Estimated by a model fitted to DFT

Task: estimate the ML-estimated r2SCAN+rVV10 result for a SnSb2Te4 (0001)/YOF (0001) stack.
Answer: ideal work of separation (W_sep) 0.23 J m⁻²

Q: What does ML-estimated r2SCAN+rVV10 give for Pm-3n Nb3Sn(100) on P4/nmm ThOTe(001) (remark: this method failed a lab check: work of separation)?
A: The ideal work of separation (W_sep) is 1.18 J m⁻².

Q: What does ML-estimated r2SCAN+rVV10 give for an ErMg (100)/Ta2GaC (0001) stack?
A: The ideal work of separation (W_sep) is 3.4 J m⁻².

Q: What does ML-estimated r2SCAN+rVV10 give for a LaRh2 (111)/LaCrO3 (110) stack (remark: this method failed a lab check: work of separation)?
A: The ideal work of separation (W_sep) is 2.44 J m⁻².

Task: estimate the ML-estimated r2SCAN+rVV10 result for a HfIr3 (100)/Pt (110) stack.
Answer: ideal work of separation (W_sep) 5.47 J m⁻²

Task: estimate the ML-estimated r2SCAN+rVV10 result for a V3B2 (201)/Ir (100) stack.
Answer: ideal work of separation (W_sep) 6.06 J m⁻²

Q: What does ML-estimated r2SCAN+rVV10 give for a HfN (100)/ZnV2O6 (201) stack (remark: this method failed a lab check: work of separation)?
A: The ideal work of separation (W_sep) is 2.72 J m⁻².

Task: estimate the ML-estimated r2SCAN+rVV10 result for a ScPd3 (100)/ScSe (100) stack.
Answer: ideal work of separation (W_sep) 2.39 J m⁻²

Task: estimate the ML-estimated r2SCAN+rVV10 result for a Lu (10-10)/PbSe (111) stack (remark: this method failed a lab check: work of separation).
Answer: ideal work of separation (W_sep) 2.54 J m⁻²

Q: What does ML-estimated r2SCAN+rVV10 give for R-3c Zr3O(11-23) on Pnma TiSi(001)?
A: The ideal work of separation (W_sep) is 3.46 J m⁻².

Q: What does ML-estimated r2SCAN+rVV10 give for a LaMg (100)/Sc2Te3 (001) stack (remark: this method failed a lab check: work of separation)?
A: The ideal work of separation (W_sep) is 1.45 J m⁻².

Q: What does ML-estimated r2SCAN+rVV10 give for a PdAs2 (100)/PtGe2 (010) stack?
A: The ideal work of separation (W_sep) is 1.89 J m⁻².

Task: estimate the ML-estimated r2SCAN+rVV10 result for a NaYS2 (10-14)/Bi2Al4O9 (010) stack.
Answer: ideal work of separation (W_sep) 0.52 J m⁻²

Q: What does ML-estimated r2SCAN+rVV10 give for an Al (100)/CuAl2 (211) stack?
A: The ideal work of separation (W_sep) is 2.12 J m⁻².

Task: estimate the ML-estimated r2SCAN+rVV10 result for a TaAs2 (20-1)/Ag2BaSnS4 (001) stack (remark: this method failed a lab check: work of separation).
Answer: ideal work of separation (W_sep) 0.82 J m⁻²

Task: estimate the ML-estimated r2SCAN+rVV10 result for a SrHg (111)/NiS (10-11) stack.
Answer: ideal work of separation (W_sep) 2.47 J m⁻²

Q: What does ML-estimated r2SCAN+rVV10 give for I4/mcm Mo5Si3(101) on P6/mmm SrPd5(0001)?
A: The ideal work of separation (W_sep) is 4.05 J m⁻².

Q: What does ML-estimated r2SCAN+rVV10 give for a NdSe (100)/cubic ZnS (110) stack (remark: this method failed a lab check: work of separation)?
A: The ideal work of separation (W_sep) is 0.7 J m⁻².

Q: What does ML-estimated r2SCAN+rVV10 give for a Ta2Ni (211)/BeO (11-20) stack (remark: this method failed a lab check: work of separation)?
A: The ideal work of separation (W_sep) is 1.29 J m⁻².

Q: What does ML-estimated r2SCAN+rVV10 give for a Li (100)/V3S (110) stack?
A: The ideal work of separation (W_sep) is 1.56 J m⁻².

Q: What does ML-estimated r2SCAN+rVV10 give for a LuMg (110)/YSe (100) stack?
A: The ideal work of separation (W_sep) is 1.25 J m⁻².

Task: estimate the ML-estimated r2SCAN+rVV10 result for a MoC (11-20)/WN (10-10) stack.
Answer: ideal work of separation (W_sep) 3.26 J m⁻²

Task: estimate the ML-estimated r2SCAN+rVV10 result for a LaScO3 (100)/CoAsS (010) stack.
Answer: ideal work of separation (W_sep) 1.08 J m⁻²

Task: estimate the ML-estimated r2SCAN+rVV10 result for a Ba2TiO4 (010)/Zn2SnO4 (101) [spinel (111)] stack.
Answer: ideal work of separation (W_sep) 1.69 J m⁻²